compound  space group  case  method  result
BaTiO₃(110) (P4mm) on top of SrCN₂(01-12) (R-3m)  -  -  ML-r2SCAN+rVV10 with HSE06 band edges  CBO (BaTiO₃ relative to SrCN₂) -1.99 eV
AuBrCl₂  P-1  -  ML-r2SCAN+rVV10 shifted to the HSE06 gap  Δn(589 nm) 0.99
DyCo₂In  Pmma  -  ML-DFT-r2SCAN  largest principal plasma frequency 3.23 eV
Mg₂HgZnS₄  P-42m  -  ML-DFT-r2SCAN  C11 90 GPa
La6Ge2Te3S  C2/m  -  ML-r2SCAN+rVV10  cohesion energy 5.43 eV/atom
CdSi₂SnHg₄P₂Se₁₆  R-3  -  ML-r2SCAN+rVV10  C12 21 GPa
C₁₀H₈Cl₂N₂OZnV  P-1  -  ML-r2SCAN+rVV10 shifted to the HSE06 gap  birefringence in the long-wavelength limit 0.30
Sr2SiAg2P2O10  Cm  -  ML-r2SCAN shifted to the HSE06 gap  direct absorption onset at α = 1 μm⁻¹ 4.71 eV
NaCa2AcSe4  P2/m  -  ML-r2SCAN+rVV10  m_e* (DOS) 0.61 m_e
BaAlSnH  P3m1  300 K  ML-DFT-r2SCAN  κ-weighted median phonon speed 2.06 km s⁻¹
Fr₉Cs₆Ba₅Ca₁₀F₄₅  Cc  -  ML-DFT-r2SCAN  c-axis hole effective mass 18.8 m_e
Mg₂Bi₂O₅  P2₁/c  -  ML-DFT-r2SCAN  Fröhlich polaron coupling constant for holes 3.3
ZrIr₂Zn  P4/mmm  -  ML-DFT-r2SCAN  C11 303 GPa
YFe₂Pt₂  I4/mmm  -  ML-DFT-r2SCAN  transport spin polarisation 38 %
Al₂V₆Ga₃Pd₁₂Ru₅  Immm  -  ML-DFT-r2SCAN  largest principal plasma frequency 3.09 eV
CsCdAl₂As₃  Ama2  -  ML-r2SCAN+rVV10  F_vib(600 K) -174 meV/atom